Machine-learning estimates for possibly hypothetical materials (not simulated directly):

With ML-r²SCAN, we obtain for Cu2InN (R-3m) a reflectivity for light of wavelength 550 nm of 51 %.
With ML-r²SCAN, we obtain for ZnRh2Co5 (I4/mmm) a reflectivity for light of wavelength 550 nm of 65 %.